Estimates, from a fitted model

ML-estimated fundamental gap [eV]
Mn₀.₀₅Cd₀.₄₅In₂.₂₅Ag₀.₂₅Te₄: 0.75
Cs₃Ga₆ClO₁₀: 4.7
KBi0.15La0.85Se2: 2.1
AgSmSiS₄: 2.9
BiI₀.₀₉Br₀.₉₁: 0.31
RbGaTe₂: 1.7
Sr0.1Mg0.9Al2S4: 4.3
Cu0.1728Ag0.0072HfS2: 1.1